Surrogate-model predictions

1. β-Ga2O3 (C2/m, #12), Te-for-O substitution paired with a Ga antisite on the O site: ML-estimated HSE06 binding energy (positive if they attract) (Ga_O(-1) + Te_O(0) → Ga_O–Te_O(-1)) 0.82 eV